## triclinic Th3MoO9 [P1, triclinic]
ML-r2SCAN results
modulus of rigidity: 56 GPa

## tetragonal Zr6Ni5Mo4Au40 [P4/mmm, tetragonal]
ML-r2SCAN results
modulus of rigidity: 34 GPa